Please note that all values here are machine-learned estimates of the indicated method's results, not actual calculations or measurements. Some random noise has been added.

Q: What is the surrogate r2SCAN+rVV10 relaxed work of adhesion for La(111) deposited over an amount of H equivalent to 1.33 ML on Al-ended Ti3AlC2(0001) (312 MAX structure) (remark: this method has passed no lab check, and failed one on pairs that react)? A: about 2.2 J/m2.
Going by surrogate r2SCAN+rVV10, the relaxed work of separation for Rh(001) on tetragonal zirconia-type HfO2(001) with B at 12.6 atoms per nm² between them (remark: this method failed a lab check: a work of adhesion's change between two substrates) should be 2.2 J/m².
The surrogate r2SCAN+rVV10 relaxed work of adhesion for Sn(100) on rock salt-type HfN(001) with F at 6.2 atoms per nm² where the two meet (remark: this method has passed no lab check, and failed one on pairs that react) is about 0.7 J/m².
The predicted work of separation after relaxation for the interface between Ag(001) and Ti-ended Ti2SC(0001) (211 MAX structure) containing 11.9 O atoms per square nanometre (remark: not checked against measurements), using surrogate r2SCAN, is 0.62 J/m2.
For a layer of Pt(001) on a substrate of delafossite-type PdCoO2(01-12) with Mg at a dose of 8.7e14 cm^-2 sandwiched between them (remark: not checked against measurements), the relaxed interfacial work of separation expected from surrogate r2SCAN is about 2.05 J/m².
The surrogate r2SCAN value of the separation energy per unit area (after relaxation, impurity kept on the side that minimizes the energy) for an interface holding 9.3e14 atoms/cm² of O between Cu(111) and YTaO4(010) (M′-fergusonite structure) (remark: not checked against measurements) is about 0.5 J/m2.
We consider Co(0001) on LiF(001) (rock salt structure) with 7.9 atoms/nm² of Cr trapped beneath the film (remark: this method failed a lab check: a work of adhesion's change between two substrates), for which the surrogate r2SCAN+rVV10 work of separation (relaxed separated slabs minus the joined interface, per unit area, with the impurity on its preferred side) is 1.01 J/m².
The value we adopt for the surrogate r2SCAN+rVV10 relaxed separation energy per unit area of Pd2Si(11-21) (Fe2P structure) covered first with F at a dose of 8.5e14 cm^-2 and then with Cu(001) (remark: this method has passed no lab check, and failed one on pairs that react) is 0.8 J/m2.
Result for the Be(0001)/aluminium diboride-type YB2(10-11) stack with 5.1 atoms of B per square nanometre between the layers (remark: this method has passed no lab check, and failed one on pairs that react), surrogate r2SCAN+rVV10 level, work of adhesion (energy per area to part the interface into relaxed surfaces, leaving the impurity where the energy is lower): about 2.3 J/m2.
In surrogate r2SCAN+rVV10, the work of separation (relaxed separated slabs minus the joined interface, per unit area, with the impurity on its preferred side) associated with a layer of Fe(110) on a substrate of Pt-ended delafossite-type PtCoO2(0001) with 8.8 atoms of N per square nanometre sandwiched between them (remark: this method has passed no lab check, and failed one on pairs that react) is 3.9 J/m².
